A fitted model's guesses for materials that may not exist (not simulated directly):

We ran ML-r2SCAN+rVV10 with HSE06 band edges on Ni(001) on BeO(10−10) (wurtzite structure) and found that its Schottky barrier height for electrons is 5.31 eV.